Machine-learning estimates, not calculations

trigonal ditantalum nitride (10-10)/monoclinic hafnium triselenide (001) interface / surrogate r²SCAN+rVV10 (remark: this method failed a lab check: work of separation) / work of separation 2 J/m²
orthorhombic strontium pyroniobate (010)/cubic calcium oxide (100) interface / surrogate r²SCAN+rVV10 / work of separation 0.71 J/m²
cubic TiRu(110)/tetragonal silver indium selenide (101) interface / surrogate r²SCAN+rVV10 (remark: this method failed a lab check: work of separation) / work of separation 2.39 J/m²
trigonal Sb2Te(0001)/orthorhombic Cu2SnTe3(101) interface / surrogate r²SCAN+rVV10 / work of separation 0.5 J/m²